{"formula": "ScV6Ga6", "sg": "Immm", "xc": "ML-r2SCAN", "compression modulus [GPa]": 125}